Machine-learning estimates for materials that may not exist (not calculations).

With ML-r2SCAN+rVV10, we obtain for Sn₄AsS₂F(110) surface [C2] a surface energy σ of 0.34 J m⁻².
Calculations on SrBi₆V₄O₂₀(11-1) surface [P-1] with ML-DFT (r2SCAN) yield a surface energy σ of 0.52 J m⁻².
With ML-DFT (r2SCAN), we obtain for Mn₃ZnN(110) surface [Pm-3m] a surface energy σ of 1.73 J m⁻².
With ML-DFT (r2SCAN), we obtain for YTh₂Hf₃N₃(001) surface [Cmcm] a surface energy σ of 1.56 J m⁻².
Calculations on the (110) surface of Mo2NbGa [F-43m] with ML-r2SCAN+rVV10 yield a surface energy σ of 2.54 J m⁻².
Calculations on MnF₂(100) surface [Pa-3] with ML-DFT (r2SCAN) yield a surface energy σ of 0.61 J m⁻².
Calculations on Ba₂Ir₃O₈(0001) surface [R-3m] with ML-DFT (r2SCAN) yield a surface energy σ of 0.65 J m⁻².
Calculations on the (13-3) surface of InAlSe3 [Cc] with ML-DFT (r2SCAN) yield a surface energy σ of 0.44 J m⁻².
With ML-DFT (r2SCAN), we obtain for ScCoIrIn(100) surface [F-43m] a surface energy σ of 1.92 J m⁻².
With ML-DFT (r2SCAN), we obtain for BaSrHgGe(112) surface [P4/nmm] a surface energy σ of 0.53 J m⁻².
Calculations on CoNi₃Pd₄(31-2) surface [C2/m] with ML-DFT (r2SCAN) yield a surface energy σ of 1.64 J m⁻².
Calculations on the (0001) surface of Sc3Rh4Ga [R-3m] with ML-DFT (r2SCAN) yield a surface energy σ of 2.01 J m⁻².
With ML-DFT (r2SCAN), we obtain for the (001) surface of Y3V3Ag9W5 [P4/mmm] a surface energy σ of 1.00 J m⁻².
Calculations on the (013) surface of MnNiCd [Imm2] with ML-DFT (r2SCAN) yield a surface energy σ of 1.31 J m⁻².
With ML-DFT-PBEsol, we obtain for CdSn₂O₄(130) surface [Cmcm] a surface energy σ of 0.43 J m⁻².
Calculations on Ca₁₂In₂Ag₂Pd₃Au₂(001) surface [P4/mmm] with ML-DFT (r2SCAN) yield a surface energy σ of 0.64 J m⁻².